Calculated results with some random noise added

[approximate HSE06 hybrid DFT] alpha-Al2O3 in R-3c, Ca on Al's site next to Hf on Al's site: charge-state transition level (2+/1+) under the CBM = 7.46 eV
[approximate HSE06 hybrid DFT] zinc-blende gallium monoarsenide, complex formed by silicon at the arsenic position and zinc at the gallium position: charge-state transition level (1−/2−) referenced to the VBM = 0.58 eV
[approximate HSE06 hybrid DFT] polar orthorhombic hafnium(IV) oxide in Pca2_1, complex formed by lanthanum at the hafnium position and an oxygen monovacancy: complex binding energy ((La_{Hf}–V_{O})^2+ from La_{Hf}^0 + V_{O}^2+, positive = bound) = 1.23 eV
[approximate HSE06 hybrid DFT] monoclinic zirconium(IV) oxide in P2_1/c, complex formed by a zirconium monovacancy and an interstitial hydrogen atom (remark: the host may rearrange around v_Zr–H_i(-5); v_Zr–H_i(-5) may not be converged; at or just beyond a band edge in HSE06): charge-state transition level (3−/5−) under the CBM = -0.41 eV
[approximate HSE06 hybrid DFT] bixbyite In2O3 in Ia-3, Al on In's site next to Al on In's site: complex binding energy ((Al_{In}–Al_{In})^1+ from Al_{In}^0 + Al_{In}^1+, positive = bound) = -0.07 eV
[approximate HSE06 hybrid DFT] molybdenite (moly disulfide) in P6_3/mmc, complex formed by rhenium at the molybdenum position and a sulfur monovacancy: charge-state transition level (0/1−) under the CBM = 0.28 eV
[approximate HSE06 hybrid DFT] alpha-quartz germanium(IV) oxide in P3_121, complex formed by aluminum at the germanium position and an oxygen monovacancy: complex binding energy ((Al_{Ge}–V_{O})^0 from Al_{Ge}^1- + V_{O}^1+, positive = bound) = 1.17 eV
[approximate r2SCAN meta-GGA] rutile tin(IV) oxide, cobalt interstitial migration, 3+ charge state (remark: At the highest saddle the closed shell isn't the lowest electronic state; If the spin changes on the way, to 2 unpaired electrons, the barrier in r2SCAN could be as low as 1.11 eV; If the spin changes on the way, to 2 unpaired electrons, the barrier in HSE06 could be as low as 0.92 eV; If the spin changes on the way, to 4 unpaired electrons, the barrier in r2SCAN in the smaller cell could be as low as 1.18 eV): E_mig along [0 0 1] = 2.32 eV
[approximate HSE06 hybrid DFT] beta-trisilicon tetranitride in P6_3/m, complex formed by magnesium at the silicon position and an interstitial oxygen atom (remark: the host may rearrange around Mg_Si–O_i(-4); Mg_Si–O_i(-4) may not be converged; Mg_Si–O_i can rearrange into a lower defect): charge-state transition level (2−/4−) referenced to the VBM = 4.07 eV
[approximate r2SCAN meta-GGA] HfSiO4 in I41/amd, F migration by the vacancy mechanism, zircon-type, on O's site, paired with a vacancy of O, charge +3 (remark: The guest and the vacancy have formal charges of one sign, so they may repel, and be kept together only by the definition; The r2SCAN search in 324 sites also met a path whose top is at only about 1.7 eV): barrier to long-range migration in three dimensions = 2.2 eV
[approximate HSE06 hybrid DFT] monoclinic hafnium zirconate in Pc, complex formed by carbon at the oxygen position and fluorine at the oxygen position, long-range-ordered alloy: charge-state transition level (2−/3−) under the CBM = -0.35 eV
[approximate HSE06 hybrid DFT] quartz (silicon(IV) oxide) in P3_221, complex formed by carbon at the silicon position and an interstitial fluorine atom (remark: C_Si–F_i(+1) can rearrange into a lower defect; C_Si–F_i(0) can rearrange into a lower defect; C_Si–F_i can rearrange into a lower defect): charge-state transition level (1+/0) referenced to the VBM = 2.15 eV
[approximate HSE06 hybrid DFT] cubic boron monoarsenide in F-43m, complex formed by an arsenic-on-boron antisite and carbon at the arsenic position (remark: As_B–C_As(0) can rearrange into a lower defect; As_B–C_As can rearrange into a lower defect): acceptor ionization energy (0/1−) = 1.46 eV
[approximate HSE06 hybrid DFT] cubic aluminium arsenide, complex formed by tellurium at the arsenic position and an interstitial hydrogen atom: complex binding energy ((Te_{As}–H_{i})^0 from Te_{As}^1+ + H_{i}^1-, positive = bound) = 0.88 eV
[approximate HSE06 hybrid DFT] tetragonal strontium titanium trioxide, tin interstitial migration, 4+ charge state: barrier to long-range migration in three dimensions = 2.04 eV
[approximate HSE06 hybrid DFT] diamond cubic elemental silicon in Fd-3m, complex formed by a single vacancy and an interstitial fluorine atom: complex binding energy ((V_{Si}–F_{i})^1- from V_{Si}^0 + F_{i}^1-, positive = bound) = 2.22 eV